crystal & functional & remark & unrelaxed interfacial separation energy per unit area [J/m^2] \\
\hline
Mo$_{3}$Lu electrode on a-Al$_{2}$O$_{3}$, with 2 interfacial O atoms per nm² & ML-r2SCAN & a learned potential made the glass & 3.04 \\
crystalline Zr$_{3}$TaC$_{4}$ electrode on a-ZrO$_{2}$, with 2 interfacial O atoms per nm² & ML-r2SCAN & a learned potential made the glass & 4.13 \\
crystalline Ta$_{3}$HfN$_{4}$ electrode on a-HfO$_{2}$ & ML-r2SCAN & a learned potential made the glass & 1.23 \\
Zr$_{3}$Sn electrode on a-HfO$_{2}$ & ML-r2SCAN & a learned potential made the glass & 2.67 \\
largely disordered CuNb electrode on a-HfO$_{2}$, with 2 interfacial O atoms per nm² & ML-r2SCAN & a learned potential made the glass & 3.30 \\
crystalline SrGaN$_{2}$ electrode on a-HfSiO$_{4}$ & ML-r2SCAN & a learned potential made the glass & 1.96 \\
IrMn on amorphous HfO2 & ML-r2SCAN & a learned potential made the glass & 2.36 \\
Be$_{3}$Al electrode on a-ZrO$_{2}$ & ML-r2SCAN & a learned potential made the glass & 2.88 \\
NbAl electrode on a-HfSiO$_{4}$ & ML-r2SCAN & a learned potential made the glass & 1.24 \\
crystalline MoScN2 on amorphous HfO2 with 4.5 O/nm² between them & ML-r2SCAN & a learned potential made the glass & 4.42 \\
crystalline TaZrN$_{2}$ electrode on a-HfO$_{2}$, with 7 interfacial O atoms per nm² & ML-r2SCAN & a learned potential made the glass & 4.52 \\
Pd$_{3}$Cr electrode on a-HfO$_{2}$ & ML-r2SCAN & a learned potential made the glass & 1.64 \\
Sr$_{3}$Pt electrode on a-HfSiO$_{4}$, with 2 interfacial O atoms per nm² & ML-r2SCAN & a learned potential made the glass & 2.20 \\
Os$_{3}$Pt electrode on a-Al$_{2}$O$_{3}$ & ML-r2SCAN & a learned potential made the glass & 1.52 \\
MoW electrode on a-ZrO$_{2}$ & ML-r2SCAN & a learned potential made the glass & 2.97 \\
Ru$_{3}$Fe electrode on a-ZrO$_{2}$ & ML-r2SCAN & a learned potential made the glass & 2.10 \\